Approximate values from a learned model for known or invented materials

Ca impurity in Pt at T = 900 K / ML-DFT (r2SCAN) / ΔG_seg (bulk → GB): -0.75 eV
Mo impurity in Ni at T = 450 K / ML-DFT (r2SCAN) / ΔG_seg (bulk → GB): -0.28 eV
Mg in Ag at 600 K / ML-DFT (r2SCAN) / ΔG_seg (bulk → GB): -0.14 eV
Mg impurity in Ag at T = 650 K / ML-DFT (r2SCAN) / ΔG_seg (bulk → GB): -0.13 eV
gallium in hexagonal close-packed cobalt at 650 K / ML-DFT (r2SCAN) / ΔG_seg (bulk → GB): -0.17 eV
N impurity in Cu at T = 800 K / ML-DFT (r2SCAN) / ΔG_seg (bulk → GB): -0.57 eV
Ge in Cu at 550 K / ML-DFT (r2SCAN) / ΔG_seg (bulk → GB): -0.39 eV
As impurity in Ru at T = 900 K / ML-DFT (r2SCAN) / ΔG_seg (bulk → GB): -0.92 eV
N impurity in Ni at T = 500 K / ML-DFT (r2SCAN) / ΔG_seg (bulk → GB): -0.89 eV
I in Ag at 400 K / ML-DFT (r2SCAN) / ΔG_seg (bulk → GB): -0.70 eV
Si impurity in Pd at T = 800 K / ML-DFT (r2SCAN) / ΔG_seg (bulk → GB): -0.92 eV
K impurity in Ag at T = 700 K / ML-DFT (r2SCAN) / ΔG_seg (bulk → GB): -0.80 eV